- NbOBr₂ bilayer: ML-r²SCAN+rVV10 (remark: this method failed a lab check) work of adhesion (Wad) 0.226 J/m2
- YW2SbO9 in C2/c: ML-DD-r²SCANH with spin-orbit coupling estimated band gap 5.81 eV
- orthorhombic BBe₂O₆Ta in Ibam, orthorhombic: ML-r²SCANh estimated band gap 4.79 eV
- tetragonal Ag₄RhSc₅ in P4/mmm, tetragonal: ML-r²SCAN ωp 4.91 eV